Machine-learning estimates, not calculations

{"formula": "rutile SnO2", "case": "interstitial Ge in charge state +4", "xc": "estimated HSE06", "migration barrier [eV]": 0.44}
{"formula": "HfO2", "case": "Cu on interstitial sites with charge -1, monoclinic", "xc": "ML-estimated r2SCAN", "migration barrier [eV]": 1.99}